Ba2Cu3O5 [Amm2] by ML-r2SCAN meta-GGA => ΘCW -288 K